Task: estimate the ML-DFT (r2SCAN) result for Ca2BiNdO6 (P21/c).
Answer: high-frequency relative permittivity 4.3

Q: What does ML-hybrid DFT (HSE06) give for PbAl2S4 (Cccm)?
A: The high-frequency relative permittivity is 5.9.

Q: What does ML-DFT (r2SCAN) give for lithium aluminum disulfide (LiAlS$_{2}$) (P4$_{1}$2$_{1}$2)?
A: The ε$_{∞}$ (r2SCAN) is 3.8.

Task: estimate the ML-DFT (r2SCAN) result for thallium hexafluorophosphate (TlPF$_{6}$) (R-3).
Answer: high-frequency relative permittivity 2.3

Task: estimate the ML-DFT (r2SCAN) result for Ca$_{2}$AlNbO$_{6}$ (Fm-3m).
Answer: high-frequency relative permittivity 4.2

Task: estimate the ML-r²SCAN and r²SCAN+rVV10 result for bismuth triiodide (BiI$_{3}$) (R-3).
Answer: high-frequency relative permittivity 6.1

Task: estimate the ML-hybrid DFT (HSE06) result for Rb$_{2}$Cu$_{2}$Mo$_{3}$O$_{12}$ (C2/c).
Answer: high-frequency relative permittivity 3.1

Task: estimate the ML-DFT (r2SCAN) result for rubidium dihydrogen phosphate (RbH$_{2}$PO$_{4}$) (Pna2$_{1}$).
Answer: high-frequency relative permittivity 2.2